## LaCuO2(01-12) grown on Bi2MgO6(110)
ML-r²SCAN+rVV10 results
remark: this method failed a lab check
work of separation: 1.90 J/m²

## F6 Zn1 Zr1 (space group Pmmn)
ML-r²SCAN results
bulk modulus: 60 GPa

## amorphous Cu7Se71Te22
ML-r²SCAN+rVV10 results
remark: a learned potential made the glass
formation energy: 0.07 eV/atom

## SrAc2SnGe2 (space group Immm)
ML-r²SCAN results
estimated band gap: 0.00 eV

## amorphous 37.6Al2O3–49.6SiO2–12.8Ta2O5 (mol%)
ML-HSE06 results
remark: a learned potential made the glass
estimated gap with tail states: 5.09 eV

## Hg2 Pt5 Ti1 (space group Immm)
ML-r²SCAN results
bulk modulus: 180 GPa

## Hf6 Mg3 N6 O8 Ru1 (010) (space group P-1)
ML-r²SCAN results
ionization potential: 4.24 eV

## Ta2Fe4ZnGa (space group P4/mmm), (113) surface
ML-r²SCAN results
work function: 4.25 eV

## As2 N1 Nb3 (space group P4_132)
ML-r²SCAN results
mean linear thermal expansion at 300 K: 7.1 ppm/K

## ordered Hg0.2Cd0.8O (space group I4/m)
ML-HSE06 results
estimated band gap: 0.18 eV

## H1 K2 S4 Sb1 Zn1 (space group P-1)
ML-HSE06 results
estimated band gap: 3.67 eV

## Ge/In0.625Al0.3125Ga0.0625As interface, (001) orientation, at the in-plane lattice constant of GaAs
ML-HSE06+SOC results
remark: this method failed a lab check
hole barrier from the first layer into the second: 0.51 eV

## Cl1 I3 Se1 (space group C2/c)
ML-optB86b-vdW results
estimated band gap: 1.04 eV

## Au8 Cu3 Fe1 Zr4 (111) (space group Pn-3)
ML-r²SCAN results
surface energy: 1.42 J/m²

## TiN(001) on Al-ended LiAlO2(101)
ML-r²SCAN+rVV10 with HSE06 band edges results
electron barrier: 2.11 eV

## Co2MnAl(111) grown on Mg(0001)
ML-r²SCAN+rVV10 results
remark: this method failed a lab check
work of separation: 2.84 J/m²